Surrogate-model predictions for known or invented materials.

We ran ML-r2SCAN meta-GGA on the interchange of one Ti atom and one Zr atom in PZT 50/50 (Pb₂ZrTiO₆) (space group I4mm) (charge: 0) and found that its close anti-site pair energy is -0.07 eV.

We ran ML-r2SCAN+rVV10 on AlTi₆Sn₄ (space group P6₃/mmc) and found that its compression modulus is 116 GPa.

We ran ML-r2SCAN+rVV10 on Tl₄SnSe₄ (space group P-42₁c) (remark: without LO-TO splitting) and found that its ω_max(Γ) is 219 cm^-1.

We ran ML-r2SCAN meta-GGA on Ca₅Y₂O₈ (space group Immm) and found that its ion-clamped dielectric constant (r²SCAN) is 3.56.

When a Na₃ScSe₃(1 0 0) slab (space group P2₁/m) is calculated with ML-r2SCAN+rVV10, the surface energy is 0.41 J/m².

We ran ML-r2SCAN+rVV10 on the (102) surface of AuBe2GaSe4 (space group I-42m) and found that its ionization energy is 5.67 eV.

We ran ML-r2SCAN+rVV10 with HSE06 band edges on TiW (100) [Fd-3m] [bcc (100)]/Mg₂SiO₄ (010) [Pnma] (remark: this method failed a lab check) and found that its n-type Schottky barrier height is 1.82 eV.

When a native K interstitial in KTcS₄ (space group I4₁/a) (at the allowed chemical potentials that minimize its formation energy) is calculated with ML-r2SCAN with HSE06 band edges (remark: further charges may be stable), the defect formation energy with EF halfway between the VBM and CBM is 1.10 eV.

When Ce₂Tl₂CdCoSi₂S₁₀ (space group P-1) is calculated with ML-r2SCAN meta-GGA, the compression modulus is 30.5 GPa.

When AuZn on AlGaAs2(001) is calculated with ML-r2SCAN with HSE06 band edges (remark: this method failed a lab check), the n-type Schottky barrier height is 1.13 eV.

When a MgW₂O₇(0 0 1) slab (space group P2₁) is calculated with ML-r2SCAN meta-GGA, the ionization energy is 8.69 eV.

When Nd on Sn's site in Al4SnO7 (space group Pmn21) (in the growth that favours it most) is calculated with ML-r2SCAN with HSE06 band edges (remark: further charges may be stable), the defect formation energy with EF halfway between the VBM and CBM is 0.96 eV.

When amorphous Mg62Ta32Pd6 oxide is calculated with ML-r2SCAN with HSE06's shift (remark: a learned potential made the glass; this method failed a lab check), the estimated band gap energy by the Tauc method is 4.49 eV.

We ran ML-r2SCAN meta-GGA on Cu6Ni3Ir (space group P21/m) and found that its plasma frequency ωp is 3.68 eV.

When amorphous Al₇₄W₂₁H₅ (3.420 g/cc) is calculated with ML-r2SCAN meta-GGA (remark: a learned potential made the glass), the static dielectric constant is 16.8.

We ran ML-r2SCAN+rVV10 on amorphous 71HfO₂·23.2Al₂O₃·5.8Ta₂O₅ (remark: a learned potential made the glass) and found that its formation energy relative to the pure elements is -3.50 eV/atom.